| formula | space group | method | optical anisotropy Δn (589 nm) |
|---|---|---|---|
| TlAlBr<sub>4</sub> | Pnma | ML-r²SCAN shifted to the HSE06 gap + spin-orbit coupling | 0.03 |
| Bi<sub>2</sub>GeO<sub>4</sub>(CO<sub>3</sub>) | Cm | ML-r²SCAN shifted to the HSE06 gap | 0.11 |
| Mg<sub>3</sub>ZrTi<sub>2</sub>N<sub>6</sub> | C2/m | ML-r²SCAN shifted to the HSE06 gap | 0.5 |
| Mn<sub>2</sub>CdHgGe<sub>2</sub>Br<sub>9</sub> | P-1 | ML-r²SCAN+rVV10 shifted to the HSE06 gap | 0.13 |